A fitted model's guesses.

ML-r²SCAN run on cubic Ru6CuSc4As6 (space group No. 229), (2 1 1) facet finished: specific surface energy = 1.54 J/m^2